ML-r²SCAN with HSE06's shift predicts that a-TiBOxNy (Ti:B = 92:8, O:N = 58:42) (remark: a learned potential made the glass; this method failed a lab check) has a predicted Tauc gap of 2.98 eV.
ML-r²SCAN with HSE06's shift gives a-Si₀.₇₅W₀.₁₉Al₀.₀₆O₂.₁₆ (remark: a learned potential made the glass; this method failed a lab check) a predicted Tauc gap of 4.66 eV.
ML-r²SCAN with HSE06's shift predicts that amorphous Nb7Ta4S60Te29 (remark: a learned potential made the glass; this method failed a lab check) has a predicted Tauc gap of 0.94 eV.
ML-r²SCAN with HSE06's shift predicts that a-SiMgOxNy (Si:Mg = 66:34, O:N = 81:19) (remark: a learned potential made the glass; this method failed a lab check) has a predicted Tauc gap of 5.59 eV.